These calculated values have been blurred a little, so none is exact

{"formula": "o-HfO2", "sg": "Pca21", "case": "nearest-neighbour configuration of the H_i defect and N occupying one O site", "xc": "approximate HSE06", "0/-2 thermodynamic level (from VBM) [eV]": 4.83}